Estimated by a model fitted to DFT

surrogate HSE06 predicts that Hf-site Lu neighboring Hf-site Si (Lu_{Hf}–Si_{Hf}) in orthorhombic HfO2 [Pca21] has a binding energy Eb (Lu_{Hf}[+1] + Si_{Hf}[+1] ⇌ (Lu_{Hf}-Si_{Hf})[+2], positive means attraction) of 0.42 eV.